Machine-learning estimates, not calculations

| formula | space group | case | functional | result |
|---|---|---|---|---|
| h-BN | P63/mmc | Cd-on-B substitution adjacent to an Y-on-B substitution | estimated HSE06 | binding energy (positive if they attract) (between neutral defects) 1.03 eV |
| m-HfO2 | - | Be-on-Hf substitution adjacent to a Lu-on-Hf substitution | ML-predicted HSE06 | binding energy (positive if they attract) (between neutral defects) 1.33 eV |
| hexagonal La2O3 | - | Lu-on-La substitution adjacent to a W-on-La substitution | ML-predicted HSE06 | binding energy (positive if they attract) (Lu_La(0) + W_La(-2) → Lu_La–W_La(-2)) 0.15 eV |
| sapphire (Al2O3) | - | O antisite on the Al site adjacent to C in an interstitial position | ML-predicted HSE06 | binding energy (positive if they attract) (O_Al(+1) + C_i(+3) → O_Al–C_i(+4)) 2.38 eV |
| wurtzite BeO | P63mc | Fe-on-Be substitution adjacent to Li in an interstitial position | ML-predicted HSE06 | binding energy (positive if they attract) (between neutral defects) 2.45 eV |
| β-Ga2O3 | C2/m | S on O's site next to interstitial Be | ML-HSE06 | binding energy (positive if they attract) (between neutral defects) 0.09 eV |
| 4H-SiC | - | Mo-on-C substitution adjacent to F in an interstitial position | ML-estimated HSE06 | binding energy (positive if they attract) (Mo_C(+2) + F_i(+1) → Mo_C–F_i(+3)) 0.19 eV |
| 2H-AlN | - | W-on-Al substitution adjacent to the Al self-interstitial | estimated HSE06 | binding energy (positive if they attract) (W_Al(-1) + Al_i(0) → W_Al–Al_i(-1)) 3.53 eV |
| zincblende GaP | - | In-on-Ga substitution adjacent to a vacancy on the P sublattice | ML-estimated HSE06 | binding energy (positive if they attract) (In_Ga(0) + v_P(-2) → In_Ga–v_P(-2)) 0.73 eV |
| wurtzite GaN | P63mc | Cl-on-N substitution adjacent to Cu in an interstitial position | ML-predicted HSE06 | binding energy (positive if they attract) (between neutral defects) 1.25 eV |
| HfZrO4 | Pc | Sr on Hf's site next to a vacancy of Zr, an ordered alloy | surrogate HSE06 | binding energy (positive if they attract) (Sr_Hf(-2) + v_Zr(-4) → Sr_Hf–v_Zr(-6)) -0.68 eV |
| c-Si | - | substitutional Te atom adjacent to Mn in an interstitial position | surrogate HSE06 | binding energy (positive if they attract) (Fermi level at the valence band's top) -0.88 eV |
| bixbyite In2O3 | Ia-3 | Be on In's site next to Ga on In's site | surrogate HSE06 | binding energy (positive if they attract) (Be_In(+1) + Ga_In(0) → Be_In–Ga_In(+1)) 0.23 eV |
| α-quartz SiO2 | P3221 | Ba on Si's site next to Ga on Si's site | ML-HSE06 | binding energy (positive if they attract) (Ba_Si(0) + Ga_Si(0) → Ba_Si–Ga_Si(0)) 1.96 eV |
| wurtzite ZnO | - | Cu-on-Zn substitution adjacent to C in an interstitial position | ML-predicted HSE06 | binding energy (positive if they attract) (between neutral defects) 0.94 eV |
| rutile GeO2 | P42/mnm | Y-on-Ge substitution adjacent to vanadium in an interstitial position | estimated HSE06 | binding energy (positive if they attract) (between neutral defects) 3.7 eV |
| zinc-blende GaSb | F-43m | S on Sb's site next to Si on Sb's site | estimated HSE06 | binding energy (positive if they attract) (between neutral defects) 0.94 eV |
| diamond (C) | - | Ca–vacancy pair | ML-predicted HSE06 | binding energy (positive if they attract) (Ca_C(-1) + v_C(-1) → Ca_C–v_C(-2)) 8.54 eV |
| zincblende InP | F-43m | Sn-on-In substitution adjacent to a Ti-on-In substitution | ML-predicted HSE06 | binding energy (positive if they attract) (Sn_In(+1) + Ti_In(+1) → Sn_In–Ti_In(+2)) -0.28 eV |